# Predictions of a model fitted to DFT for real and hypothetical materials

compound	functional	remark	static relative permittivity
a-Si21.5P5.1Al4Ga3O66.3	ML-DFT (r2SCAN)	a learned potential made the glass	4.36
amorphous germanium-antimony-tellurium (31 at.% Ge, 46 at.% Sb and 23 at.% Te)	ML-DFT (r2SCAN)	a learned potential made the glass	38.5
amorphous Ta54Nb35Bi11 oxide	ML-DFT (r2SCAN)	a learned potential made the glass	21.6
a-W28.4O44.4N27.2	ML-DFT (r2SCAN)	a learned potential made the glass	16.8